Within ML-r²SCAN+rVV10, amorphous AsTeS (atomic ratio As:Te:S = 42:25:33) (remark: a learned potential made the glass) is found to have a density of 4.24 g/cm3.
Within ML-r²SCAN with HSE06's shift, amorphous Si87B13 oxynitride with 71% N (remark: a learned potential made the glass; this method failed a lab check) is found to have a predicted optical band gap (Tauc) of 4.71 eV.
Within ML-HSE06 with spin–orbit coupling, AlAs0.5625P0.4375/In0.125Ga0.875As on In0.375Ga0.625P(001) (remark: this method failed a lab check) is found to have a valence-band offset (first layer minus the second layer) of -0.87 eV.
Within ML-r2SCAN, one tungsten and one zirconium atom with their lattice sites swapped in ZrW2 (P63/mmc, hexagonal) (charge: 0) is found to have a close anti-site pair energy of 2.87 eV.
Sn2OBr2·H2O (P42, tetragonal) was studied in ML-r²SCAN+rVV10, where its elastic shear modulus equals 10.1 GPa.
the Zn0.9375Mg0.0625O/In0.25Al0.4375Ga0.3125N heterojunction on GaN(0001) was studied in ML-HSE06 with spin–orbit coupling (remark: this method failed a lab check), where its conduction-band offset (second layer minus the first layer) equals 0.07 eV.
a film of MgCN2(01-12) (R-3m) on InAs(100) (F-43m) was studied in ML-r²SCAN+rVV10 with HSE06 band edges, where its valence-band offset (film minus the substrate) equals -2.18 eV.
Within ML-r²SCAN+rVV10, two-layer Hg2PSe2 (remark: this method failed a lab check) is found to have a work of adhesion of 0.341 J/m^2.
the RbDyS2(10-14) (R-3m)/Al2O3(0001) (R-3c) interface was studied in ML-r²SCAN+rVV10 (remark: this method failed a lab check), where its interfacial work of separation equals 1.25 J/m^2.
Magnesium diffusion via vacancies in periclase (MgO) (ion charge: 2, path: the easiest) was studied in ML-HSE06 on a learned potential's paths, where its migration energy barrier equals 2.05 eV.
monolayer h-BN contacted by TaC(100) was studied in ML-r²SCAN+rVV10, where its unrelaxed work of separation W_sep equals 0.42 J/m^2.
The V_Pt^0 defect in Sr2PdPtN (P4/mmm, tetragonal) (Pt-rich regime) was studied in ML-r2SCAN, where its ΔEf equals 1.42 eV.
Ca2SrMoO6 (P-43m, cubic) was studied in ML-r2SCAN, where its static dielectric constant equals 21.9.
Ga2Si2O7 (P-1, triclinic) was studied in ML-HSE06, where its ion-clamped dielectric constant equals 3.03.
The V_W^0 defect in WTi3 (P63/mmc, hexagonal) (W-rich regime) was studied in ML-r2SCAN, where its ΔEf equals 2.32 eV.
Within an ML model of the study of a defect (r²SCAN, against HSE06's band edges), the Sc_Ge defect in Hf3GeO8 (C222, orthorhombic) (remark: further charges may be stable) is found to have a formation energy of the defect with the Fermi level at mid-gap, under growth conditions that favour it of -0.23 eV.
Within ML-HSE06 with spin–orbit coupling, the Ga0.5Al0.5As/Ga0.3125Al0.6875As heterojunction on Al0.75Ga0.25As(001) (remark: this method failed a lab check) is found to have a conduction-band offset (second layer minus the first layer) of -0.10 eV.
Within ML-r2SCAN, FeScPd glass (atomic ratio Fe:Sc:Pd = 77:19:4) (remark: a learned potential made the glass) is found to have an energy of formation ΔEf of 0.04 eV per atom.
The Y_Sn defect in MgZnSn2As4 (I-4, tetragonal) was studied in ML-r²SCAN+rVV10 with HSE06 band edges (remark: further charges may be stable), where its ε(0/−1) − Ev equals 0.02 eV.
Within ML-r²SCAN+D3, amorphous As23Te77 (remark: a learned potential made the glass) is found to have a per-atom formation energy of 0.12 eV per atom.
A (10-12) slab of BaZrGe3O9 (P-6c2, hexagonal) was studied in ML-r2SCAN, where its surface formation energy equals 1.20 J/m^2.
Within ML-r2SCAN, LiNbS3 (R3c) (remark: without LO-TO splitting) is found to have a highest Γ-point phonon frequency of 457 cm-1.
Within ML-r²SCAN+rVV10, the CuZn(110)–SiO2(0001) (quartz type) interface (remark: this method failed a lab check) is found to have an interfacial work of separation of 0.27 J/m^2.
The (110) surface of ZnO (Fm-3m) (from the bulk band edges) was studied in ML-r²SCAN+U, where its IP equals 5.74 eV.
Within ML-r2SCAN, amorphous Al–Si–Sc–O (14.6 at.% Al, 12.4 at.% Si, 10.5 at.% Sc and 62.5 at.% O) (remark: a learned potential made the glass) is found to have a predicted bandgap energy with band tails included of 4.27 eV.
amorphous Sn–Zn–In–O (19.7 at.% Sn, 9.5 at.% Zn, 8.7 at.% In and 62 at.% O) was studied in ML-r2SCAN (remark: a learned potential made the glass), where its static k value equals 15.1.
Within ML-r2SCAN, CsF2 (Immm) is found to have a predicted electronic band gap of 2.28 eV.
Within ML-HSE06 with spin–orbit coupling, the In0.625Al0.25Ga0.125As/Al0.5Ga0.5As0.875P0.125 heterojunction on InP(001) (remark: this method failed a lab check) is found to have a conduction-band offset (second layer minus the first layer) of 0.49 eV.
Within ML-r2SCAN, a (001) slab of BaAgGe (Pmma, orthorhombic) is found to have an electron work function of 1.91 eV.
Within ML-HSE06 with spin–orbit coupling, the Ga0.625Al0.375Sb/In0.25Ga0.75As0.5625Sb0.4375 heterojunction on InP(001) (remark: this method failed a lab check) is found to have a valence-band offset (first layer minus the second layer) of 0.27 eV.
the Na0.5K0.5TaO3/YLu0.25In0.75O3 heterojunction on PbSnO3(001) was studied in an ML model of a dielectric-dependent hybrid with spin–orbit coupling (remark: this method failed a lab check), where its conduction-band offset (second layer minus the first layer) equals 1.50 eV.
monolayer WSi2N4 contacted by Pd(110) was studied in ML-r²SCAN+rVV10 with HSE06 band edges (remark: this method failed a lab check), where its n-type Schottky barrier equals 1.00 eV.